Surrogate-model predictions

compound & symmetry & system & theory & remark & result \\
\hline
monoclinic Ga2O3 & - & Se-on-O substitution as a nearest neighbour of a vacancy on the O sublattice & surrogate HSE06 & shallow levels aren't counted & thermodynamic +4/+2 level above the valence band 0.86 eV \\
α-quartz SiO2 & - & potassium interstitial beside an As_Si substitution & ML-estimated HSE06 & shallow levels aren't counted & energy of the +2/+1 transition above the valence band top 2.9 eV \\
m-ZrO2 & - & nearest-neighbor pair of titanium substituting for zirconium and rhenium on the zirconium site & ML-predicted HSE06 & shallow levels aren't counted & transition level above valence band (0/-1) 3.84 eV \\
4H-SiC & P63mc & nearest-neighbour pair of one Mn atom in an interstitial position and Pd occupying one C site & ML-estimated HSE06 & shallow levels aren't counted & thermodynamic charge transition level (+3/+2) from the valence band 0.41 eV \\
silicon & - & As substituting for Si next to a Mn atom at an interstitial site & ML-predicted HSE06 & shallow levels aren't counted & (+2/+1) level measured from the valence band maximum 0.58 eV \\
c-In2O3 & - & oxygen vacancy paired with interstitial nickel & estimated HSE06 & shallow levels aren't counted & transition level above valence band (+2/+1) 2.47 eV \\
crystalline InGaZnO4, with Ga and Zn ordered in rows & - & In on Zn's site next to interstitial Co & estimated HSE06 & shallow levels aren't counted & +3/+2 ionization level above the VBM 1.32 eV \\
baddeleyite-type HfO2 & - & Si on the O site beside In in place of one Hf atom & estimated HSE06 & shallow levels aren't counted & thermodynamic charge transition level (-2/-3) from the valence band 3.7 eV \\
wurtzite AlN & P63mc & vacancy of N next to interstitial Cl & estimated HSE06 & shallow levels aren't counted & ε(+1/0) − E_V 2.9 eV \\
2H-WS2 & P63/mmc & Be atom occupying a W site next to Cu on the W site & ML-HSE06 & shallow levels aren't counted & ε(-2/-3) above the valence band maximum 1.18 eV \\
wurtzite GaN & - & S_N substitution beside Nb in place of one Ga atom & ML-HSE06 & shallow levels aren't counted & location of ε(+3/+2) above the valence band edge 1.35 eV \\
diamond-cubic Ge & - & 1NN complex of F at an interstitial site with Ba occupying one Ge site & ML-predicted HSE06 & shallow levels aren't counted & (+1/0) level measured from the valence band maximum 0.23 eV \\
zinc-blende ZnSe & F-43m & nearest-neighbor pair of P replacing a Zn atom and F on the Se site & ML-predicted HSE06 & shallow levels aren't counted & location of ε(+2/0) above the valence band edge 1.21 eV \\
α-Al2O3 & R-3c & K on Al's site next to N on O's site & ML-estimated HSE06 & shallow levels aren't counted & -2/-3 level relative to the VBM 4.8 eV \\
zinc-blende CdTe & - & Ge_Cd-V_Te complex & estimated HSE06 & shallow levels aren't counted & ε(+2/0) referenced to the valence band edge 1.04 eV \\
A-La2O3 & - & complex of Cu at a La site and a Ga_La substitution & ML-estimated HSE06 & shallow levels aren't counted & ε(+1/0) − E_V 0.61 eV \\
zinc-blende InP & - & Re_In-V_In complex & ML-HSE06 & shallow levels aren't counted & transition level above valence band (-1/-2) 1.33 eV \\
bixbyite Y2O3 & - & In on Y's site next to Mg on Y's site & ML-HSE06 & shallow levels aren't counted & thermodynamic -1/-3 level above the valence band 5.46 eV \\
rutile TiO2 & - & Li occupying one Ti site next to the F_O substitutional defect & ML-estimated HSE06 & shallow levels aren't counted & thermodynamic charge transition level (0/-2) from the valence band 0.84 eV \\
zinc-blende AlAs & F-43m & Mg at a site normally held by Al as a nearest neighbour of the H interstitial & estimated HSE06 & shallow levels aren't counted & transition level for 0/-2 relative to the VBM 1.58 eV \\
zircon, ZrSiO4 & - & scandium substituting for zirconium paired with tantalum substituting for zirconium & estimated HSE06 & shallow levels aren't counted & 0/-1 thermodynamic level (from VBM) 5.37 eV \\
β-Si3N4 & - & complex of lithium substituting for silicon and interstitial potassium & ML-predicted HSE06 & shallow levels aren't counted & 0/-1 level relative to the VBM 1.42 eV \\
cubic diamond (C) & - & first-neighbour pair formed by substitutional W on the C site and a single Be atom replacing C & ML-estimated HSE06 & shallow levels aren't counted & transition level above valence band (0/-1) 4.21 eV \\
CaF2 & Fm-3m & vacancy of F next to interstitial Be & surrogate HSE06 & shallow levels aren't counted & +1/0 charge-state transition energy above the VBM 8.22 eV \\